{"compound": "largely disordered BeTi/a-Al2O3 gate stack", "method": "ML-r2SCAN", "remark": "a learned potential made the glass", "unrelaxed W_sep [J/m2]": 4.01}
{"compound": "Ir3La/a-HfSiO4 gate stack", "method": "ML-r2SCAN", "remark": "a learned potential made the glass", "unrelaxed W_sep [J/m2]": 1.59}
{"compound": "largely disordered Zr3Ni/a-ZrO2 gate stack, with 4.5 interfacial O atoms per nm²", "method": "ML-r2SCAN", "remark": "a learned potential made the glass", "unrelaxed W_sep [J/m2]": 3.98}
{"compound": "Al3Ca/a-HfO2 gate stack, with 2 interfacial O atoms per nm²", "method": "ML-r2SCAN", "remark": "a learned potential made the glass", "unrelaxed W_sep [J/m2]": 2.48}
{"compound": "TcTl on amorphous Al2O3", "method": "ML-r2SCAN", "remark": "a learned potential made the glass", "unrelaxed W_sep [J/m2]": 0.36}
{"compound": "VTi on amorphous ZrO2", "method": "ML-r2SCAN", "remark": "a learned potential made the glass", "unrelaxed W_sep [J/m2]": 4.49}
{"compound": "HfTa/a-HfSiO4 gate stack", "method": "ML-r2SCAN", "remark": "a learned potential made the glass", "unrelaxed W_sep [J/m2]": 2.81}
{"compound": "TcY on amorphous SiO2", "method": "ML-r2SCAN", "remark": "a learned potential made the glass", "unrelaxed W_sep [J/m2]": 2.46}
{"compound": "Pd3W/a-Al2O3 gate stack", "method": "ML-r2SCAN", "remark": "a learned potential made the glass", "unrelaxed W_sep [J/m2]": 1.02}
{"compound": "largely disordered Hf on amorphous HfSiO4", "method": "ML-r2SCAN", "remark": "a learned potential made the glass", "unrelaxed W_sep [J/m2]": 3.34}
{"compound": "crystalline Hf3MoN4 on amorphous Al2O3 with 7 O/nm² between them", "method": "ML-r2SCAN", "remark": "a learned potential made the glass", "unrelaxed W_sep [J/m2]": 4.35}
{"compound": "crystalline Ru3Zr on amorphous HfO2 with 7 O/nm² between them", "method": "ML-r2SCAN", "remark": "a learned potential made the glass", "unrelaxed W_sep [J/m2]": 3.58}
{"compound": "largely disordered CaCr on amorphous ZrO2", "method": "ML-r2SCAN", "remark": "a learned potential made the glass", "unrelaxed W_sep [J/m2]": 3.87}
{"compound": "MoRu/a-HfO2 gate stack, with 7 interfacial O atoms per nm²", "method": "ML-r2SCAN", "remark": "a learned potential made the glass", "unrelaxed W_sep [J/m2]": 2.63}
{"compound": "MoRu/a-SiO2 gate stack", "method": "ML-r2SCAN", "remark": "a learned potential made the glass", "unrelaxed W_sep [J/m2]": 1.34}
{"compound": "Zn3Hf/a-HfSiO4 gate stack", "method": "ML-r2SCAN", "remark": "a learned potential made the glass", "unrelaxed W_sep [J/m2]": 0.89}
{"compound": "Hf3Be/a-Al2O3 gate stack", "method": "ML-r2SCAN", "remark": "a learned potential made the glass", "unrelaxed W_sep [J/m2]": 3.79}
{"compound": "WSi3/a-Al2O3 gate stack", "method": "ML-r2SCAN", "remark": "a learned potential made the glass", "unrelaxed W_sep [J/m2]": 1.31}
{"compound": "crystalline VW on amorphous HfO2 with 4.5 O/nm² between them", "method": "ML-r2SCAN", "remark": "a learned potential made the glass", "unrelaxed W_sep [J/m2]": 3.28}
{"compound": "crystalline ZrN/a-ZrO2 gate stack, with 4.5 interfacial O atoms per nm²", "method": "ML-r2SCAN", "remark": "a learned potential made the glass", "unrelaxed W_sep [J/m2]": 5.29}
{"compound": "CoLu/a-HfO2 gate stack", "method": "ML-r2SCAN", "remark": "a learned potential made the glass", "unrelaxed W_sep [J/m2]": 3.38}
{"compound": "W3Mn/a-HfO2 gate stack", "method": "ML-r2SCAN", "remark": "a learned potential made the glass", "unrelaxed W_sep [J/m2]": 2.99}
{"compound": "Sn3W/a-Al2O3 gate stack", "method": "ML-r2SCAN", "remark": "a learned potential made the glass", "unrelaxed W_sep [J/m2]": 0.40}
{"compound": "largely disordered Ca3Sc/a-SiO2 gate stack", "method": "ML-r2SCAN", "remark": "a learned potential made the glass", "unrelaxed W_sep [J/m2]": 3.70}
{"compound": "Y3La/a-ZrO2 gate stack", "method": "ML-r2SCAN", "remark": "a learned potential made the glass", "unrelaxed W_sep [J/m2]": 4.52}
{"compound": "La3Pd on amorphous HfO2", "method": "ML-r2SCAN", "remark": "a learned potential made the glass", "unrelaxed W_sep [J/m2]": 3.15}
{"compound": "Nb3Lu/a-HfO2 gate stack", "method": "ML-r2SCAN", "remark": "a learned potential made the glass", "unrelaxed W_sep [J/m2]": 3.52}
{"compound": "NiTi/a-HfSiO4 gate stack, with 2 interfacial O atoms per nm²", "method": "ML-r2SCAN", "remark": "a learned potential made the glass", "unrelaxed W_sep [J/m2]": 2.36}
{"compound": "largely disordered ScV/a-HfO2 gate stack", "method": "ML-r2SCAN", "remark": "a learned potential made the glass", "unrelaxed W_sep [J/m2]": 4.41}
{"compound": "Ti3Cd/a-HfO2 gate stack, with 7 interfacial O atoms per nm²", "method": "ML-r2SCAN", "remark": "a learned potential made the glass", "unrelaxed W_sep [J/m2]": 3.43}
{"compound": "crystalline Hf3ScN4/a-HfO2 gate stack, with 4.5 interfacial O atoms per nm²", "method": "ML-r2SCAN", "remark": "a learned potential made the glass", "unrelaxed W_sep [J/m2]": 5.35}
{"compound": "crystalline NbRh on amorphous Al2O3", "method": "ML-r2SCAN", "remark": "a learned potential made the glass", "unrelaxed W_sep [J/m2]": 2.99}